Estimated by a model fitted to DFT

Diffusion of interstitial Ti in GaN (charge state 0) was studied in ML-estimated HSE06 hybrid DFT, where its migration barrier equals 1.9 eV.
K on Hf's site next to interstitial K in monoclinic HfO2 [P21/c] was studied in ML-predicted HSE06 hybrid DFT, where its binding energy (> 0 is attractive) for Fermi level at the conduction band minimum equals 0.82 eV.